compound & space group & case & theory & E_form [eV] \\
\hline
CaMoO₄ & #12 & neutral Mo vacancy defect, Mo-rich & ML-DFT (r2SCAN) & 11.9 \\
V₂CGe & #194 & neutral C vacancy defect, C-rich & ML-DFT (r2SCAN) & 1.8 \\